Estimates for ideal, clean interfaces

crystal  method  separation work [J/m²]
F-43m LuNiSb(110)/P-43m Cu3TaTe4(110)  ML-r2SCAN+rVV10  1.17